Estimated by a model fitted to DFT

At the ML-HSE06 hybrid DFT level, a Li interstitial defect adjacent to the N self-interstitial in h-BN shows an association energy (neutral pair from neutral constituents, energy cost of separating the pair) of 5.2 eV.
At the estimated HSE06 hybrid DFT level, Hf on In's site next to Na on In's site in bixbyite In2O3 in Ia-3 shows an association energy (neutral pair from neutral constituents, energy cost of separating the pair) of 2.49 eV.
According to estimated HSE06 hybrid DFT, a Si substitutional on Hf adjacent to a C interstitial defect in monoclinic HfO2 in P2_1/c has an association energy ((Si_Hf-C_i)^{-3} from Si_Hf^{-1} + C_i^{-2}, energy cost of separating the pair) of 1.39 eV.
According to estimated HSE06 hybrid DFT, a C substitutional on Zr adjacent to a Sc substitutional on Zr in baddeleyite (ZrO2) has an association energy ((C_Zr-Sc_Zr)^{0} from C_Zr^{+1} + Sc_Zr^{-1}, energy cost of separating the pair) of 0.52 eV.
According to estimated HSE06 hybrid DFT, a Mg substitutional on Sn adjacent to a Sc substitutional on Sn in rutile SnO2 has an association energy (neutral pair from neutral constituents, energy cost of separating the pair) of 1.23 eV.
At the estimated HSE06 hybrid DFT level, Hf on Al's site next to Mn on Al's site in theta-Al2O3 in C2/m shows an association energy ((Hf_Al-Mn_Al)^{-2} from Hf_Al^{-1} + Mn_Al^{-1}, energy cost of separating the pair) of 0.09 eV.
According to surrogate HSE06 hybrid DFT, Be on Ge's site next to interstitial Ni in rutile GeO2 in P42/mnm has an association energy (Fermi energy at the valence band edge, energy cost of separating the pair) of 1.09 eV.
According to ML-estimated HSE06 hybrid DFT, a N substitutional on O adjacent to a Sc substitutional on Ga in monoclinic InGaZnO4 in P2/m (chemically ordered alloy) has an association energy ((N_O-Sc_Ga)^{+5} from N_O^{+5} + Sc_Ga^{0}, energy cost of separating the pair) of -0.37 eV.